Learned estimates of DFT results for materials that may not exist (not simulated directly)

## Co<sub>3</sub>Ge<sub>4</sub>Ni<sub>3</sub> in Amm2, #38
ML-r2SCAN results
cohesive energy with spin-orbit coupling: 4.40 eV/atom

## Lu<sub>3</sub>Tl<sub>5</sub> in Cmcm, #63
ML-r2SCAN results
cohesive energy with spin-orbit coupling: 2.91 eV/atom

## Nb<sub>2</sub>O<sub>7</sub>PbRb<sub>2</sub> in Imm2, #44
ML-r2SCAN results
cohesive energy with spin-orbit coupling: 5.38 eV/atom

## Au<sub>3</sub>Ge<sub>4</sub>PdZr<sub>2</sub> in P-4m2, #115
ML-r2SCAN results
cohesive energy with spin-orbit coupling: 4.46 eV/atom

## Cl<sub>8</sub>GdHg<sub>3</sub>I<sub>6</sub>K<sub>5</sub> in Immm, #71
ML-r2SCAN+rVV10 results
cohesive energy with spin-orbit coupling: 2.73 eV/atom

## Ag<sub>2</sub>Bi<sub>6</sub>Mg<sub>3</sub>Rb<sub>10</sub> in R32, #155
ML-r2SCAN+rVV10 results
cohesive energy with spin-orbit coupling: 1.97 eV/atom

## MnCa12C3 in P-6m2
ML-r2SCAN results
cohesive energy with spin-orbit coupling: 3.14 eV/atom

## Cl<sub>11</sub>NP<sub>2</sub>Re<sub>2</sub> in C2/c, #15
ML-r2SCAN+rVV10 results
cohesive energy with spin-orbit coupling: 3.44 eV/atom

## CuIrPdZn<sub>2</sub> in P-62c, #190
ML-r2SCAN results
cohesive energy with spin-orbit coupling: 3.72 eV/atom

## CoIrTa in Pnma, #62
ML-r2SCAN results
cohesive energy with spin-orbit coupling: 6.62 eV/atom

## K3NaBaW3O12 in P31m
ML-r2SCAN results
cohesive energy with spin-orbit coupling: 5.68 eV/atom

## Ta3Pd4P4 in Pm
ML-r2SCAN results
cohesive energy with spin-orbit coupling: 5.48 eV/atom

## B<sub>4</sub>HfRh in Cmmm, #65
ML-r2SCAN results
cohesive energy with spin-orbit coupling: 6.56 eV/atom

## Nb7Zn in Cmmm
ML-r2SCAN results
cohesive energy with spin-orbit coupling: 5.73 eV/atom

## O<sub>8</sub>P<sub>2</sub>RuSm in R-3, #148
ML-r2SCAN results
cohesive energy with spin-orbit coupling: 5.80 eV/atom

## ordered Cs<sub>0.5</sub>K<sub>0.5</sub>InI<sub>2</sub> in P2/m, #10
ML-r2SCAN+rVV10 results
cohesive energy with spin-orbit coupling: 2.48 eV/atom

## PdAg4Cu4 in I4/mmm
ML-r2SCAN results
cohesive energy with spin-orbit coupling: 3.48 eV/atom

## bismuth niobate in Cc, #9
ML-r2SCAN results
cohesive energy with spin-orbit coupling: 5.41 eV/atom

## Ag<sub>6</sub>Ca<sub>2</sub>Pd<sub>3</sub> in P-1, #2
ML-r2SCAN results
cohesive energy with spin-orbit coupling: 3.40 eV/atom

## PdRh<sub>4</sub>Tl in Pmmm, #47
ML-r2SCAN results
cohesive energy with spin-orbit coupling: 4.37 eV/atom

## O<sub>5</sub>RaZr<sub>2</sub> in C2/m, #12
ML-r2SCAN results
cohesive energy with spin-orbit coupling: 6.84 eV/atom

## AuCu<sub>3</sub>La<sub>4</sub> in Pmm2, #25
ML-r2SCAN results
cohesive energy with spin-orbit coupling: 4.15 eV/atom

## C<sub>3</sub>Th<sub>2</sub>Zr in Pnma, #62
ML-r2SCAN results
cohesive energy with spin-orbit coupling: 7.03 eV/atom

## Ir<sub>2</sub>MgO in Fm-3m, #225
ML-r2SCAN results
cohesive energy with spin-orbit coupling: 4.96 eV/atom